| Formula | Theory | Remark | ΔE_f [eV per atom] |
|---|---|---|---|
| a-La0.79Hf0.21O1.605 | ML-r2SCAN+rVV10 | a learned potential made the glass | -3.72 |
| a-Hf0.69P0.26Sn0.05OxNy (N/(N+O) = 0.22) | ML-r2SCAN+rVV10 | a learned potential made the glass | -2.88 |
| amorphous Sb78Ge22 oxide | ML-r2SCAN+rVV10 | a learned potential made the glass | -1.46 |
| amorphous B60Sn33Cu7 oxide | ML-r2SCAN+rVV10 | a learned potential made the glass | -2.11 |